Neural-network predictions for materials that may not exist (not calculations).

Si₂B₃W₃Se₁₅ (P-3m1, no. 164) | ML-HSE06 hybrid DFT | predicted band gap with spin-orbit coupling 1.2 eV
NaMg6GaO8 (Fm-3m) | ML-HSE06 hybrid DFT | predicted band gap with spin-orbit coupling 5.8 eV